# Properties predicted by machine learning for materials that may not exist (not calculations)

Compound; Space group; Functional; Remark; Result
Tl3CuF6; R-3m; ML-r²SCAN; -; total (electronic + ionic) dielectric constant 24.2
amorphous Y0.7Nb0.3Se1.8 on GaN; -; ML-r²SCAN with hybrid band edges; "a learned potential made the glass; this method failed a lab check"; electron injection barrier 0.72 eV